Surrogate-model predictions

compound & symmetry & case & theory & remark & result \\
\hline
CuAu-I ordered InGaAs2 & - & sulfur in place of one arsenic atom paired with substitutional tantalum on the indium sublattice, an ordered alloy & estimated HSE06 & shallow levels aren't counted & (+2/+1) level measured from the valence band maximum 0.07 eV \\
diamond (C) & - & empty C lattice site next to Cr at an interstitial site & estimated HSE06 & shallow levels aren't counted & transition level above valence band (+1/0) 1.67 eV \\
polar orthorhombic HfO2 & - & La-on-Hf substitution as a nearest neighbour of As occupying one Hf site & surrogate HSE06 & shallow levels aren't counted & +1/0 ionization level above the VBM 0.73 eV \\
4H-SiC & - & single In atom replacing C and one Ni atom in an interstitial position on neighbouring sites & surrogate HSE06 & shallow levels aren't counted & transition level for +1/0 relative to the VBM 1.24 eV \\
w-AlN & - & I on N's site next to a vacancy of N & estimated HSE06 & shallow levels aren't counted & transition level above valence band (+3/+2) 2.86 eV \\
hexagonal La2O3 & P-3m1 & complex of hafnium replacing a lanthanum atom and niobium replacing a lanthanum atom & ML-HSE06 & shallow levels aren't counted & ε(+3/+2) above the valence band maximum 3.68 eV \\
theta-Al2O3 & C2/m & Be_i interstitial beside In in place of one Al atom & ML-estimated HSE06 & shallow levels aren't counted & position of the +2/0 level above the VBM 4.71 eV \\
monoclinic ZrO2 & P21/c & Mg_Zr-Y_Zr complex & ML-estimated HSE06 & shallow levels aren't counted & location of ε(+1/0) above the valence band edge 0.62 eV \\
wurtzite GaN & - & K_i interstitial beside a Cr interstitial & ML-predicted HSE06 & shallow levels aren't counted & +4/+3 thermodynamic level (from VBM) 0.19 eV \\
α-quartz SiO2 & - & calcium at a silicon site beside substitutional boron on the silicon sublattice & ML-estimated HSE06 & shallow levels aren't counted & position of the +1/0 level above the VBM 0.85 eV \\
h-BN & - & Sc_B substitution paired with a missing B atom & ML-estimated HSE06 & shallow levels aren't counted & -2/-3 ionization level above the VBM 4.9 eV \\